Within ML-r2SCAN+rVV10, Sr₂Au₂ZnSn (P-6m2) is found to have a best-axis ρλ of 14.2 ×10⁻¹⁶ Ω m². La₂Pd₂SiCu (P-6m2) was studied in ML-r2SCAN, where its best-axis ρλ equals 15.5 ×10⁻¹⁶ Ω m². MgSc₁₄Ga₄Fe₃Au₄ (Pc) was studied in ML-r2SCAN, where its best-axis ρλ equals 29.3 ×10⁻¹⁶ Ω m². Y2Ag (I4/mmm) was studied in ML-r2SCAN, where its best-axis ρλ equals 15.3 ×10⁻¹⁶ Ω m². HfZr₄Ti₃Pt₂₄ (P-62m) was studied in ML-r2SCAN, where its best-axis ρλ equals 53.8 ×10⁻¹⁶ Ω m². Within ML-r2SCAN, La₆Sc₃Te₆C₂N (Immm) is found to have a best-axis ρλ of 25.8 ×10⁻¹⁶ Ω m². Within ML-r2SCAN, Pd2NiPt (Amm2) is found to have a best-axis ρλ of 7.2 ×10⁻¹⁶ Ω m². Within ML-r2SCAN, Al₄Cu₅Ni₂Pt (R-3m) is found to have a best-axis ρλ of 9.4 ×10⁻¹⁶ Ω m². Sr₂ReTe₃N (Cmcm) was studied in ML-r2SCAN, where its best-axis ρλ equals 30.4 ×10⁻¹⁶ Ω m². Y₂Mn₃Cu₄Ni₄Sn₅ (P3m1) was studied in ML-r2SCAN, where its best-axis ρλ equals 19.2 ×10⁻¹⁶ Ω m². Within ML-r2SCAN, LaGaAu (Cmcm) is found to have a best-axis ρλ of 14.2 ×10⁻¹⁶ Ω m². NaRhBi (P4/nmm) was studied in ML-r2SCAN, where its best-axis ρλ equals 14.7 ×10⁻¹⁶ Ω m². Within ML-r2SCAN, SrCa₅ (R32) is found to have a best-axis ρλ of 20.6 ×10⁻¹⁶ Ω m². Within ML-r2SCAN, Tm₃Co₃As₈RhS (Amm2) is found to have a best-axis ρλ of 16.1 ×10⁻¹⁶ Ω m². Within ML-r2SCAN+rVV10, Sr3Y3ScTe8 (R-3m) is found to have a best-axis ρλ of 34.7 ×10⁻¹⁶ Ω m². V₂Fe₉SiNiPd₂ (C2/m) was studied in ML-r2SCAN, where its best-axis ρλ equals 12.8 ×10⁻¹⁶ Ω m². ZnSc₆S₅ (C2/m) was studied in ML-r2SCAN, where its best-axis ρλ equals 19.9 ×10⁻¹⁶ Ω m². Y2Sc5 (P-31c) was studied in ML-r2SCAN, where its best-axis ρλ equals 22.3 ×10⁻¹⁶ Ω m². Within ML-r2SCAN, Cu₂AsS₃ (C2/m) is found to have a best-axis ρλ of 19.1 ×10⁻¹⁶ Ω m². Mg₂PaRh₉ (R-3m) was studied in ML-r2SCAN, where its best-axis ρλ equals 10.7 ×10⁻¹⁶ Ω m². BaLa₃Ir (Cmcm) was studied in ML-r2SCAN+rVV10, where its best-axis ρλ equals 23.3 ×10⁻¹⁶ Ω m². Within ML-r2SCAN, Y4Nb2CuAu (Cmmm) is found to have a best-axis ρλ of 12.3 ×10⁻¹⁶ Ω m². Pd₉GaGe₈ (Cmcm) was studied in ML-r2SCAN, where its best-axis ρλ equals 15.3 ×10⁻¹⁶ Ω m². La₂Cu₄Ga₃Sn (C2) was studied in ML-r2SCAN, where its best-axis ρλ equals 12.6 ×10⁻¹⁶ Ω m².